## cubic Ir(110)/monoclinic As2Te3(001)
ML-r²SCAN+rVV10 results
remark: this method failed a lab check
separation work: 3.4 J/m^2

## cubic Ni3Ge(111)/trigonal BaMg2As2(0001)
ML-r²SCAN+rVV10 results
remark: this method failed a lab check
separation work: 1.6 J/m^2

## Pbcn Mo2C(101) on Fd-3m C(111), fit 4
ML-r²SCAN+rVV10 results
remark: this method failed a lab check
separation work: 5.4 J/m^2

## α-Cr2O3(01-12)/rhombohedral MnTiO3(01-12), lattice match 2
ML-r²SCAN+rVV10 results
remark: this method failed a lab check
separation work: 3.0 J/m^2

## trigonal CaMg2Bi2(01-11)/orthorhombic FeSe2(010)
ML-r²SCAN+rVV10 results
remark: this method failed a lab check
separation work: 0.8 J/m^2

## cubic InSb(100)/trigonal AgScSe2(10-10)
ML-r²SCAN+rVV10 results
remark: this method failed a lab check
separation work: 0.7 J/m^2

## R-3c ScBO3(10-14) on Fm-3m SrO(100)
ML-r²SCAN+rVV10 results
remark: this method failed a lab check
separation work: 0.9 J/m^2

## cubic Pd3Sn(110)/tetragonal AgAuF4(100)
ML-r²SCAN+rVV10 results
remark: this method failed a lab check
separation work: 1.6 J/m^2

## rhombohedral ZrCl2(0001)/CaSiSb2(100) [I-42d]
ML-r²SCAN+rVV10 results
remark: this method failed a lab check
separation work: 0.2 J/m^2

## Pm-3m FeNi3(111) on P63/mmc BN(0001)
ML-r²SCAN+rVV10 results
remark: this method failed a lab check
separation work: 0.5 J/m^2

## rhombohedral PdCoO2(01-12)/cubic AlAs(111)A
ML-r²SCAN+rVV10 results
remark: this method failed a lab check
separation work: 1.7 J/m^2

## orthorhombic RuSb2(010)/orthorhombic Cs2P3(001), lattice match 3
ML-r²SCAN+rVV10 results
remark: this method failed a lab check
separation work: 0.4 J/m^2